compound	theory	remark	result
CdSe/In0.5625Ga0.4375As on GaSb(001)	ML-HSE06 + SOC	this method failed a lab check	valence-band edge of CdSe above that of In0.5625Ga0.4375As -0.90 eV
InxGa1−xSb (x = 0.75)/InxGa1−xSb (x = 0.4375), coherently strained to (001)-oriented InP0.5625Sb0.4375	ML-HSE06 + SOC	this method failed a lab check	valence-band edge of In0.75Ga0.25Sb above that of In0.4375Ga0.5625Sb 0.09 eV
Si0.5625Ge0.40625Sn0.03125/In0.0625Ga0.9375As0.75P0.25 on InP(001)	ML-HSE06 + SOC	this method failed a lab check	valence-band edge of Si0.5625Ge0.40625Sn0.03125 above that of In0.0625Ga0.9375As0.75P0.25 0.21 eV
Al0.1875Ga0.8125As0.75P0.25/In0.4375Ga0.5625As0.8125Sb0.1875, coherently strained to (110)-oriented GaAs	ML-HSE06 + SOC	this method failed a lab check	valence-band edge of Al0.1875Ga0.8125As0.75P0.25 above that of In0.4375Ga0.5625As0.8125Sb0.1875 -0.71 eV